Estimates for ideal, clean interfaces

{"formula": "Pm-3m TiRe(110) on C2/m BiSe2(100)", "xc": "ML-predicted r2SCAN+rVV10", "remark": "this method failed a lab check: work of separation", "work of separation [J m-2]": 3.16}
{"formula": "P63/mmc PdTe(0001) on P63/mmc Cr2AlC(10-10)", "xc": "ML-predicted r2SCAN+rVV10", "work of separation [J m-2]": 1.75}
{"formula": "Ru5Si3(010) [Pbam]/Ni3Sn4(001) [C2/m]", "xc": "ML-predicted r2SCAN+rVV10", "work of separation [J m-2]": 3}
{"formula": "Pd(110) [Fm-3m]/Pt5Se4(001) [P21/c]", "xc": "ML-predicted r2SCAN+rVV10", "work of separation [J m-2]": 2.18}
{"formula": "Na(100) [Im-3m]/Ni3S2(10-11) [R32]", "xc": "ML-predicted r2SCAN+rVV10", "work of separation [J m-2]": 1.23}
{"formula": "InSiTe3(0001) [P-31m]/Na2Se(111) [Fm-3m]", "xc": "ML-predicted r2SCAN+rVV10", "work of separation [J m-2]": 0.3}
{"formula": "P-62m NaO(10-10) on P-4m2 CdZnTe2(112) [zincblende (110)]", "xc": "ML-predicted r2SCAN+rVV10", "work of separation [J m-2]": 0.97}
{"formula": "Hf(0001) [P63/mmc]/Nb5Te4(110) [I4/m]", "xc": "ML-predicted r2SCAN+rVV10", "work of separation [J m-2]": 2.29}
{"formula": "PtGe(011) [Pnma]/ZrRh3(100) [Pm-3m]", "xc": "ML-predicted r2SCAN+rVV10", "work of separation [J m-2]": 3.36}
{"formula": "R-3m NaErS2(10-14) on P42/nmc Zn3P2(100)", "xc": "ML-predicted r2SCAN+rVV10", "work of separation [J m-2]": 0.88}
{"formula": "TiAl-terminated antiperovskite-structured Ti3AlN(001) with a Cu(001) overlayer", "xc": "ML-predicted r2SCAN+rVV10", "remark": "this method has passed no lab check, and failed one on pairs that react", "work of separation [J m-2]": 3.1}
{"formula": "ZnV2O6(001) [C2/m]/SnS2(0001) [P-3m1]", "xc": "ML-predicted r2SCAN+rVV10", "work of separation [J m-2]": 0.25}